Surrogate-model predictions

- Pm$\bar{3}$m Ti$_3$AlC (100) on a P6/mmm TaB$_2$ (10$\bar{1}$1) substrate: ML-estimated r2SCAN+rVV10 work of separation 3.4 J/m²
- P21212 Pd7Se4(100) on Fm-3m ThN(100): ML-estimated r2SCAN+rVV10 work of separation 2.86 J/m²
- Fm$\bar{3}$m LiBr (110) on a Fd$\bar{3}$m La$_2$Zr$_2$O$_7$ (110) substrate: ML-estimated r2SCAN+rVV10 work of separation 0.63 J/m²
- P6$_3$/mmc Re (0001) on a F$\bar{4}$3m CdS (110) substrate: ML-estimated r2SCAN+rVV10 (remark: this method failed a lab check: work of separation) work of separation 2.03 J/m²
- P4/mmm MnPd (101) on an I$\bar{4}$2d AgAlSe$_2$ (101) substrate: ML-estimated r2SCAN+rVV10 (remark: this method failed a lab check: work of separation) work of separation 1.56 J/m²
- Fm-3m AgBr(110) on P43212 Cu2S(101): ML-estimated r2SCAN+rVV10 work of separation 0.58 J/m²
- I4/mcm Ta$_2$Si (112) on a P6$_3$/mmc La (0001) substrate: ML-estimated r2SCAN+rVV10 work of separation 2.98 J/m²
- Fm$\bar{3}$m Co$_2$MnGe (110) on a F$\bar{4}$3m BAs (110) substrate: ML-estimated r2SCAN+rVV10 (remark: this method failed a lab check: work of separation) work of separation 2.49 J/m²
- RuAl (110) on top of Li$_2$CO$_3$ (001): ML-estimated r2SCAN+rVV10 (remark: this method failed a lab check: a work of adhesion's change between two substrates) work of separation 0.39 J/m²
- Pnma GdScO$_3$ (100) on a Pmc2$_1$ AlGaN$_2$ (100) [wurtzite (11-20)] substrate: ML-estimated r2SCAN+rVV10 work of separation 2.35 J/m²
- Y (0001) on top of Ti-ended Ti$_2$AlC (0001): ML-estimated r2SCAN+rVV10 (remark: this method has passed no lab check, and failed one on pairs that react) work of separation 3.05 J/m²
- P3121 IrGe4(0001) on P63/mmc Zn(10-10): ML-estimated r2SCAN+rVV10 work of separation 1.89 J/m²
- Fd$\bar{3}$m PrPt$_2$ (111) on a Pnna SnWO$_4$ (010) substrate: ML-estimated r2SCAN+rVV10 (remark: this method failed a lab check: work of separation) work of separation 2.64 J/m²
- I4/mmm Pt$_2$Si (101) on a P4$_3$2$_1$2 ZnP$_2$ (001) substrate: ML-estimated r2SCAN+rVV10 (remark: this method failed a lab check: work of separation) work of separation 1.53 J/m²
- Im$\bar{3}$m Na (111) on a Pnma GeSe (100) substrate: ML-estimated r2SCAN+rVV10 (remark: this method failed a lab check: work of separation) work of separation 0.67 J/m²
- Fm$\bar{3}$m TaN (100) on a P4/mbm Mo$_3$B$_2$ (201) substrate: ML-estimated r2SCAN+rVV10 work of separation 3.36 J/m²
- P6$_3$/mmc Hf$_3$Al$_3$C$_5$ (0001) on an I4$_1$md NbP (101) substrate: ML-estimated r2SCAN+rVV10 work of separation 2.68 J/m²
- P4$_2$/mnm MgF$_2$ (101) on a C2/c ZnSiO$_3$ (100) substrate: ML-estimated r2SCAN+rVV10 work of separation 0.86 J/m²
- CuAu (101) on top of LaInO$_3$ (100): ML-estimated r2SCAN+rVV10 (remark: this method failed a lab check: a work of adhesion's change between two substrates) work of separation 1.17 J/m²
- Pnnm Zr$_2$Se (010) on a Pnma SrCaSi (100) substrate: ML-estimated r2SCAN+rVV10 (remark: this method failed a lab check: work of separation) work of separation 1.36 J/m²
- P6$_3$/mmc Zn (0001) on a R3m KBrO$_3$ (11$\bar{2}$0) substrate: ML-estimated r2SCAN+rVV10 (remark: this method failed a lab check: work of separation) work of separation 0.61 J/m²
- F-43m GaP(110) on Fm-3m PbTe(100): ML-estimated r2SCAN+rVV10 work of separation 0.4 J/m²
- Pnma PdGe (011) on a P$\bar{4}$2$_1$c Pd$_4$Se (110) substrate: ML-estimated r2SCAN+rVV10 work of separation 3.2 J/m²
- Imm2 Cu$_2$SnTe$_3$ (121) on a P6$_3$/mmc Hf$_3$Al$_3$C$_5$ (0001) substrate: ML-estimated r2SCAN+rVV10 work of separation 1.8 J/m²
- Pnma TiB (001) on a Fd$\bar{3}$m ZnCr$_2$O$_4$ (100) substrate: ML-estimated r2SCAN+rVV10 (remark: this method failed a lab check: work of separation) work of separation 4.8 J/m²
- Cmc2$_1$ BaZnF$_4$ (010) on an I$\bar{4}$2d CuAlSe$_2$ (101) substrate: ML-estimated r2SCAN+rVV10 work of separation 0.54 J/m²
- Pm$\bar{3}$m K$_3$OI (110) on a R$\bar{3}$c LaAlO$_3$ (10$\bar{1}$4) substrate: ML-estimated r2SCAN+rVV10 work of separation 0.4 J/m²
- F$\bar{4}$3m TiCoSb (110) on an I$\bar{4}$2d CdGeAs$_2$ (101) substrate: ML-estimated r2SCAN+rVV10 work of separation 1.63 J/m²
- Fm$\bar{3}$m Au (100) on a P6$_3$/mcm Zr$_5$Al$_3$C (10$\bar{1}$1) substrate: ML-estimated r2SCAN+rVV10 work of separation 3.5 J/m²
- P$\bar{6}$2m TaN (10$\bar{1}$1) on a P6$_3$/mmc Hf$_2$S (0001) substrate: ML-estimated r2SCAN+rVV10 work of separation 4.59 J/m²
- Pnma Ir$_2$Si (100) on an I$\bar{4}$2m Ag$_2$BaGeS$_4$ (100) substrate: ML-estimated r2SCAN+rVV10 (remark: this method failed a lab check: work of separation) work of separation 1.68 J/m²
- P6$_3$/mcm Hf$_5$Al$_3$N (0001) on a P$\bar{3}$m1 La$_2$O$_3$ (0001) substrate: ML-estimated r2SCAN+rVV10 (remark: this method failed a lab check: work of separation) work of separation 1.95 J/m²